Estimates from a network trained on simulations for real and hypothetical materials (not calculations)

Calculations on NaSrScBr6 in P-31c with ML-r2SCAN+rVV10 yield a ΔE to next CB of 0.00 eV.
Calculations on orthorhombic ZnCa₂RaSe₄ in Cmcm, No. 63 with ML-r2SCAN+rVV10 yield a ΔE to next CB of 0.14 eV.
Calculations on monoclinic NiAg₂Ba₂O₂Se₂ in P2₁/m, No. 11 with ML-r²SCAN yield a ΔE to next CB of 0.41 eV.
With ML-r2SCAN+rVV10, we obtain for monoclinic NbCuSrS₄ in P2₁/m, No. 11 a ΔE to next CB of 0.10 eV.
Calculations on tetragonal C₁₁H₉ClF₄O₄ in P4₂/mnm, No. 136 with ML-r2SCAN+rVV10 yield a ΔE to next CB of 0.00 eV.
Calculations on trigonal Ga₆Na₂Ge₃S₁₄ in P-3m1, No. 164 with ML-r2SCAN+rVV10 yield a ΔE to next CB of 0.12 eV.
Calculations on orthorhombic VBaKO₄ in P2₁2₁2₁, No. 19 with ML-r²SCAN yield a ΔE to next CB of 0.00 eV.
Calculations on monoclinic Ge₆Te₅P₄S₁₈O₁₂ in P2, No. 3 with ML-r2SCAN+rVV10 yield a ΔE to next CB of 0.04 eV.
Calculations on monoclinic C₅H₇As₃O₃ in P2₁/c, No. 14 with ML-r2SCAN+rVV10 yield a ΔE to next CB of 0.00 eV.
With ML-r2SCAN+rVV10, we obtain for orthorhombic LiAgBaSe₂ in Cmme, No. 67 a ΔE to next CB of 0.31 eV.
With ML-r²SCAN, we obtain for monoclinic GaNdSrO₄ in P2₁/c, No. 14 a ΔE to next CB of 0.57 eV.
With ML-r²SCAN, we obtain for monoclinic ordered Sn₂Se₀.₅S₂.₅ in P2₁/m, No. 11 a ΔE to next CB of 0.17 eV.
With ML-r²SCAN, we obtain for triclinic NbZrHf₁₄O₃₂ in P1, No. 1 a ΔE to next CB of 0.14 eV.
With ML-r²SCAN, we obtain for trigonal NaAsP₂O₈ in P-3, No. 147 a ΔE to next CB of 2.99 eV.
With ML-r²SCAN, we obtain for trigonal Mg₂SrF₆ in P-31m, No. 162 a ΔE to next CB of 2.91 eV.
Calculations on orthorhombic Tl₂Sc₂SiTe₄ in Fmm2, No. 42 with ML-r2SCAN+rVV10 yield a ΔE to next CB of 0.33 eV.
With ML-r²SCAN, we obtain for LuAlOSe2 in P4/nmm a ΔE to next CB of 0.27 eV.
With ML-r²SCAN, we obtain for orthorhombic MgBa₃F₈ in Pnnm, No. 58 a ΔE to next CB of 0.53 eV.
Calculations on triclinic C₁₂H₈AgN₃O₃S in P-1, No. 2 with ML-r2SCAN+rVV10 yield a ΔE to next CB of 0.07 eV.
Calculations on orthorhombic Ac₂NI₂Cl in Ibam, No. 72 with ML-r2SCAN+rVV10 yield a ΔE to next CB of 0.77 eV.
With ML-r2SCAN+rVV10, we obtain for CaSe2 in P21/c a ΔE to next CB of 0.08 eV.
Calculations on monoclinic InK₂Rb₃I₆ in C2/m, No. 12 with ML-r2SCAN+rVV10 yield a ΔE to next CB of 0.41 eV.
Calculations on rhombohedral MgSrPI in R-3m, No. 166 with ML-r2SCAN+rVV10 yield a ΔE to next CB of 0.46 eV.
With ML-r²SCAN, we obtain for monoclinic AgHf₂CsF₁₃ in Cc, No. 9 a ΔE to next CB of 0.11 eV.
With ML-r2SCAN+rVV10, we obtain for monoclinic Ba₂P₇Br in P2₁/m, No. 11 a ΔE to next CB of 0.14 eV.
With ML-r2SCAN+rVV10, we obtain for Cs2K3Rb3Cl8 in Cmmm a ΔE to next CB of 0.69 eV.
Calculations on monoclinic lead(II) pyrovanadate in P2₁/c, No. 14 with ML-r²SCAN yield a ΔE to next CB of 0.00 eV.
Calculations on monoclinic UAg₂Sr₂S₆ in C2/m, No. 12 with ML-r2SCAN+rVV10 yield a ΔE to next CB of 0.15 eV.
Calculations on CsNdCdS3 in Cmcm with ML-r2SCAN+rVV10 yield a ΔE to next CB of 0.21 eV.
Calculations on hexagonal AlCa₃K₃P₄ in P6₃mc, No. 186 with ML-r2SCAN+rVV10 yield a ΔE to next CB of 0.56 eV.
With ML-r2SCAN+rVV10, we obtain for triclinic LaSbSe₂S₂ in P-1, No. 2 a ΔE to next CB of 0.36 eV.
With ML-r2SCAN+rVV10, we obtain for triclinic C₁₀H₉ClO₃ in P-1, No. 2 a ΔE to next CB of 0.06 eV.